Estimated by a model fitted to DFT

At the estimated HSE06 level, the (O_i–C_i) defect complex in 3C-gallium phosphide (remark: shallow levels aren't counted) shows an ε(2+/+) − E_v of 0.23 eV.
According to ML-HSE06, the (As_Zr–Al_Zr) defect complex in monoclinic zirconia has a binding energy of the complex (positive = bound) for (Al_Zr–As_Zr)^+ formed from Al_Zr^0 + As_Zr^+ of 0.47 eV.
At the surrogate HSE06 level, C on Hf's site next to Fe on Hf's site in HfO2 (space group Pca21) (remark: shallow levels aren't counted) shows an ε(6−/7−) − E_v of 6.07 eV.
At the surrogate HSE06 level, the (Ta_Ti–Si_Ti) defect complex in anatase (titanium dioxide) shows a binding energy of the complex (positive = bound) for (Si_Ti–Ta_Ti)^+ formed from Si_Ti^0 + Ta_Ti^+ of 0.06 eV.
At the surrogate HSE06 level, the (Sr_Al–As_N) defect complex in wurtzite aluminum nitride (space group P63mc) (remark: shallow levels aren't counted) shows an ε(+/0) − E_v of 1.74 eV.
At the ML-HSE06 level, the (Nb_Ge–Mn_Ge) defect complex in hexagonal germanium dioxide (remark: shallow levels aren't counted) shows an acceptor ionization energy (0/−) of 5.33 eV.
At the estimated HSE06 level, a vacancy of Zn next to interstitial N in wurtzite ZnO (space group P63mc) shows a binding energy of the complex (positive = bound) for neutral pair from neutral constituents of 3.81 eV.
According to ML-estimated HSE06, Zr on Al's site next to interstitial Co in α-Al2O3 (space group R-3c) has a binding energy of the complex (positive = bound) for (Zr_Al–Co_i)^- formed from Zr_Al^0 + Co_i^- of 1.63 eV.